Surrogate-model predictions

| compound | method | remark | work of separation [J/m²] |
|---|---|---|---|
| P63/mmc Ru(0001) on P42/mmc PtS(110) | ML-r2SCAN+rVV10 | this method failed a lab check: work of separation | 2.37 |
| molybdenum diphosphide (111) [Cmc21] on top of platinum(100) [Fm-3m] | ML-r2SCAN+rVV10 | - | 3.87 |
| gold(111) [Fm-3m] on top of zirconium digermanide (021) [Cmcm] | ML-r2SCAN+rVV10 | - | 1.94 |
| chromium(110) on dimolybdenum carbide (101) (ζ-Fe2N structure) | ML-r2SCAN+rVV10 | this method has passed no lab check, and failed one on pairs that react | 4.04 |
| PrMg2(111) [Fd-3m] on top of tantalum carbide (100) [Fm-3m] | ML-r2SCAN+rVV10 | - | 2.23 |
| P6422 TaSi2(10-11) on I4/mcm Nb5Si3(110) | ML-r2SCAN+rVV10 | - | 3.97 |
| zirconium(10-11) [P63/mmc] on top of Bi4Se3(0001) [R-3m] | ML-r2SCAN+rVV10 | - | 3.05 |
| CoPt(101) [P4/mmm] on top of RbLaS2(10-14) [R-3m] | ML-r2SCAN+rVV10 | this method failed a lab check: work of separation | 1.15 |